Machine-learning estimates, not calculations

ML-HSE06 gives substitutional Ti on the Al site immediately neighbouring the Be-on-Al substitution in sapphire (Al2O3) (remark: shallow levels aren't counted) a transition level for 0/-1 relative to the VBM of 4.63 eV. estimated HSE06 gives Ga on N's site next to interstitial K in h-BN in P63/mmc (remark: shallow levels aren't counted) a thermodynamic 0/-1 level above the valence band of 3.4 eV. estimated HSE06 gives S on O's site next to Ti on Zr's site in monoclinic ZrO2 in P21/c (remark: shallow levels aren't counted) a transition level above valence band (+4/+2) of 1.63 eV. ML-predicted HSE06 predicts that one Lu atom in place of a host Si atom and the B_Si substitutional defect side by side in α-quartz SiO2 (remark: shallow levels aren't counted) has a 0/-1 level relative to the VBM of 2.24 eV. ML-estimated HSE06 gives the nearest-neighbour configuration of substitutional Cl on the As site and P on the As sublattice in CuAu-I ordered InGaAs2 (an ordered alloy) (remark: shallow levels aren't counted) a +2/0 level relative to the VBM of 0.54 eV. ML-HSE06 gives the Ti-on-Hf substitution as a nearest neighbour of Fe substituting for Hf in monoclinic HfO2 (remark: shallow levels aren't counted) a (-1/-2) level measured from the valence band maximum of 3.31 eV. surrogate HSE06 gives the Mn interstitial adjacent to a single Al atom replacing Si in silicon (remark: shallow levels aren't counted) a +1/0 ionization level above the VBM of 0.88 eV. surrogate HSE06 gives S on As's site next to interstitial Ga in ZB GaAs (remark: shallow levels aren't counted) a position of the +2/0 level above the VBM of 1.07 eV. ML-predicted HSE06 predicts that W on Ga's site next to interstitial H in crystalline InGaZnO4, with Ga and Zn ordered in rows (remark: shallow levels aren't counted) has a transition level above valence band (+3/+2) of 2.25 eV. ML-estimated HSE06 gives the first-neighbour pair formed by Si substituting for Zn and Ni at an interstitial site in wurtzite ZnO (remark: shallow levels aren't counted) a +3/+2 level relative to the VBM of 1.16 eV. ML-estimated HSE06 predicts that the Be-on-Ga substitution paired with the K-on-Ga substitution at nearest-neighbour distance in β-Ga2O3 (remark: shallow levels aren't counted) has a +1/0 thermodynamic level (from VBM) of 0.89 eV. estimated HSE06 predicts that a beryllium interstitial beside substitutional germanium on the silicon sublattice in β-Si3N4 (remark: shallow levels aren't counted) has a E(0/-2) − E_VBM of 4.97 eV. surrogate HSE06 gives Y at a site normally held by Al in the first coordination shell of C occupying one Al site in wurtzite AlN (remark: shallow levels aren't counted) a E(+2/+1) − E_VBM of 0.44 eV. estimated HSE06 gives a single B atom replacing Ge and Si at an interstitial site on neighbouring sites in zinc-blende SiGe in F-43m (an ordered alloy) (remark: shallow levels aren't counted) a (+1/-1) level measured from the valence band maximum of 0.84 eV. ML-estimated HSE06 gives a vacancy on the O sublattice directly beside one Mn atom in place of a host Ti atom in rutile TiO2 in P42/mnm (remark: shallow levels aren't counted) a transition level above valence band (+1/0) of 3.14 eV. ML-estimated HSE06 gives the nearest-neighbour pair of the Cl_Si substitutional defect and a single As atom replacing C in 3C-SiC in F-43m (remark: shallow levels aren't counted) an energy of the +3/+2 transition above the valence band top of 0.2 eV.